Crystal	Space group	Method	Effective mass of conduction electrons within the a–b plane [m_e]
Y4Bi2Se9	P-3c1	ML-r²SCAN+rVV10	1.42
Rb8Li2PtPb2Br14Cl4	I4/mmm, #139	ML-r²SCAN+rVV10	0.69
SbBiO2S	P3m1, #156	ML-DFT-r2SCAN	0.33
V2O3(SeO4)2	R-3m	ML-r²SCAN+rVV10	1.77
Sr2Pb2CaNi3O8	P4/mmm, #123	ML-DFT-r2SCAN	0.52
LiPaSe3	R-3	ML-r²SCAN+rVV10	13.8
AcFePtO6	P312, #149	ML-r²SCAN+U	7.0
Ba2CuO2(CO3)	I-42m, #121	ML-DFT-r2SCAN	0.73
YNb(BO3)2	R-3, #148	ML-r²SCAN+U	2.75
MnPtGeO6	P4_2nm, #102	ML-r²SCAN+U	0.81
La2ZrO5	I4/m	ML-DFT-r2SCAN	1.09
MgMn4Si9	P-4c2, #116	ML-DFT-r2SCAN	2.43